Machine-learning estimates, not calculations

LaNi2(111) (Fd-3m) grown on B6P(0001) (R-3m) was studied in ML-estimated r2SCAN+rVV10 (remark: this method failed a lab check: work of separation), where its work of separation (WoS) equals 3.08 J/m2.

Nb3Si(100) (P42/n) grown on Au(100) (Fm-3m) was studied in ML-estimated r2SCAN+rVV10, where its work of separation (WoS) equals 3.47 J/m2.

Within ML-estimated r2SCAN+rVV10, KAuO2(011) (Pmmm) grown on BeS(111)B (F-43m) is found to have a work of separation (WoS) of 1.26 J/m2.

WSi2(001) (I4/mmm) grown on Mo3Ge(110) (Pm-3n) was studied in ML-estimated r2SCAN+rVV10, where its work of separation (WoS) equals 4.99 J/m2.

Fm-3m VH2(111) on P213 CoSi(111) was studied in ML-estimated r2SCAN+rVV10, where its work of separation (WoS) equals 3.37 J/m2.

P213 CoSi(100) on P42/mnm MgH2(110) was studied in ML-estimated r2SCAN+rVV10 (remark: this method failed a lab check: work of separation), where its work of separation (WoS) equals 1.52 J/m2.

P63/mmc Hf2S(10-12) on Pm-3m RuAl(100) was studied in ML-estimated r2SCAN+rVV10, where its work of separation (WoS) equals 5.21 J/m2.

P4/mbm Hf3Si2(100) on P63/mmc Na3As(10-10) was studied in ML-estimated r2SCAN+rVV10 (remark: this method failed a lab check: work of separation), where its work of separation (WoS) equals 1.57 J/m2.

Within ML-estimated r2SCAN+rVV10, La2BiO2(103) (I4/mmm) grown on HfSe3(10-1) (P21/m) (remark: this method failed a lab check: work of separation) is found to have a work of separation (WoS) of 0.89 J/m2.

Within ML-estimated r2SCAN+rVV10, NbSb2(20-1) (C2/m) grown on CrB(010) (Cmcm) is found to have a work of separation (WoS) of 3 J/m2.

Pnma SrCaSn(001) on R-3m YOF(0001) was studied in ML-estimated r2SCAN+rVV10, where its work of separation (WoS) equals 0.47 J/m2.

Within ML-estimated r2SCAN+rVV10, LaPO4(010) covered by Cr(110) (remark: this method failed a lab check: a work of adhesion's change between two substrates) is found to have an interfacial cleavage energy of 0.84 J/m2.

HfW2(100) (Fd-3m) grown on GaN(10-10) (P63mc) was studied in ML-estimated r2SCAN+rVV10 (remark: this method failed a lab check: work of separation), where its work of separation (WoS) equals 3.51 J/m2.

I-42d AgInS2(110) on F-43m InP(110) was studied in ML-estimated r2SCAN+rVV10, where its work of separation (WoS) equals 1.35 J/m2.

Within ML-estimated r2SCAN+rVV10, SrNb4O6(001) (P4/mmm) grown on BaO2(001) (I4/mmm) (remark: this method failed a lab check: work of separation) is found to have a work of separation (WoS) of 1.09 J/m2.

I41md NbAs(001) on Pnma TiB(001) was studied in ML-estimated r2SCAN+rVV10, where its work of separation (WoS) equals 4.26 J/m2.